These calculated values have been blurred a little, so none is exact

With approximate HSE06, we obtain for Ca occupying one Y site adjacent to an interstitial H atom in bixbyite Y2O3 a binding energy (positive if they attract) (Ca_Y(0) + H_i(+1) → Ca_Y–H_i(+1)) of 0.03 eV.
With approximate r2SCAN, we obtain for the +2 state of Sn interstitial in bulk 2H-WSe2 (remark: r2SCAN's barrier changed by -0.26 eV from the smaller supercell to the larger, so it may not be converged in the cell's size) a migration barrier (within the (0 0 1) plane) of 1.37 eV.
With approximate HSE06, we obtain for a nearest-neighbor pair of interstitial O and an Au atom occupying a Si site in silicon a binding energy (positive if they attract) (Au_Si(0) + O_i(0) → Au_Si–O_i(0)) of 0.53 eV.
Calculations on the Mg_Hf-Sc_Hf pair in HfZrO4 (Pc) (an ordered alloy) with approximate HSE06 (remark: the host may rearrange around Mg_Hf–Sc_Hf(0)) yield a position of the 0/-1 level above the VBM of 0.95 eV.